# Estimates from a network trained on simulations for possibly hypothetical materials (not simulated directly)

Calculations on ScNb5Al6 in C2/m with ML-r2SCAN meta-GGA yield a bulk modulus of 137 GPa.
With ML-r2SCAN meta-GGA, we obtain for YPdZnSi2 in I-4m2 a plasma frequency of 4.6 eV.
With ML-r2SCAN meta-GGA, we obtain for the (0001) surface of Bi2Hf4N3 in P-3m1 a surface energy of 0.1 J/m2.
With ML-r2SCAN+rVV10, we obtain for amorphous Nb23.8Bi6.7O69.5 (remark: a learned potential made the glass) a density of 5.2 g/cm³.
Calculations on a cubic LaTe(100)/face-centered cubic Au(111) junction with ML-r2SCAN+rVV10 (remark: this method failed a lab check) yield a work of separation of 1.8 J/m².
Calculations on the In0.25Ga0.75As0.625P0.375/InxAl1−xAs (x = 0.875) heterojunction grown on GaSb(001) with ML-HSE06 with spin–orbit coupling (remark: this method failed a lab check) yield a hole barrier from the first layer into the second of 0.2 eV.
With ML-r2SCAN+rVV10 with HSE06 band edges, we obtain for a cubic YIr2(100)/orthorhombic BaI2(100) stack (remark: this method failed a lab check) an electron barrier of 1.4 eV.
Calculations on the fluorite-structured NiSi2(110)/Cu3Au(111) interface with ML-r2SCAN+rVV10 (remark: this method failed a lab check) yield a work of separation of 2.7 J/m².
Calculations on amorphous In71Mg17Al12 oxide with ML-r2SCAN+rVV10 (remark: a learned potential made the glass) yield a density of 6.0 g/cm³.
With ML-r2SCAN meta-GGA, we obtain for the a-SiO2/a-HfO2 heterostructure with a ternary oxide interlayer of 75 cation% Sm and 25 cation% Gd (remark: a learned potential made the glass; this method failed a lab check; the HfO2 is largely crystalline) a threshold shift of -0.49 V.
With ML-r2SCAN+rVV10, we obtain for H3PO3 in Pna21 a mean electron mass of 1.6 m_e.
With ML-DFT (PBEsol), we obtain for Mg8RuSe8Sn10 in I-4m2 a shear modulus of 17 GPa.
With ML-r2SCAN meta-GGA, we obtain for Sn3Ca9O2 (0001) in P-3m1 a surface energy of 0.8 J/m2.
With ML-r2SCAN+rVV10 with HSE06 band edges, we obtain for a cubic ZrMo2(100)/cubic HfO2(110) stack (remark: this method failed a lab check) an electron barrier of 1.5 eV.
With ML-r2SCAN meta-GGA, we obtain for amorphous IrWB (atomic ratio Ir:W:B = 65:27:8) (remark: a learned potential made the glass) a density of 16.3 g/cm³.
Calculations on Tl3Na2KCl6 in C2/m with ML-r2SCAN+rVV10 yield a mean electron mass of 0.6 m_e.